Rough figures, taken from calculations and perturbed at random.

Within approximate HSE06, the segregation energy (from the interior of In0.5Ga0.5As) for Sn incorporated on Ga or In sites at the In0.5Ga0.5As/InP(001) heterojunction interface (1.43×10¹⁴ per cm²) comes to 0.04 eV.
Property: segregation energy (from the interior of Si0.5Ge0.5); system: Sb substituting for Ge or Si at the Si0.5Ge0.5/Si(111) heterointerface (1.95×10¹⁴ per cm²) (remark: the alloy is an ordered stand-in); approximate r²SCAN value: 0.0 eV.
The approximate r²SCAN value of the segregation energy (from the interior of Al0.5Ga0.5As) for In incorporated on Al or Ga sites at the Al0.5Ga0.5As/GaAs(001) heterojunction interface (0.78×10¹⁴ per cm²) is about 0.0 eV.
The approximate HSE06 value of the segregation energy (from the interior of Si0.75Ge0.25) for C in place of Ge or Si at the interface of Si on Si0.75Ge0.25(001) (1.66×10¹⁴ per cm²) (remark: the alloy is an ordered stand-in) is about -0.07 eV.
The approximate HSE06 data give the segregation energy (from the interior of Ge) for bismuth replacing germanium or silicon at the interface between the Ge layer and the Si0.25Ge0.75(001) substrate (1.59×10¹⁴ per cm²) (remark: the alloy is an ordered stand-in) as 0.03 eV.
The approximate r²SCAN value of the segregation energy (from the interior of Si) for Pb in place of Ge or Si at the interface of Si0.5Ge0.5 on Si(111) (1.95×10¹⁴ per cm²) (remark: the alloy is an ordered stand-in) is -0.09 eV.
